| Compound | Symmetry | Case | Method | Remark | Formation energy with the Fermi level at midgap [eV] |
|---|---|---|---|---|---|
| BiInTeSe2 | P2_1/m, monoclinic | Se_Te, under the most favorable growth conditions for the defect | ML-r2SCAN+rVV10 with HSE06 band edges | further charges may be stable | 0.0 |